Surrogate-model predictions

| compound | system | method | remark | (2-/3-) charge transition level above the VBM [eV] |
|---|---|---|---|---|
| 4H-SiC | complex of magnesium incorporated on the silicon sublattice and hydrogen incorporated on the silicon sublattice | ML-HSE06 | shallow levels aren't counted | 1.9 |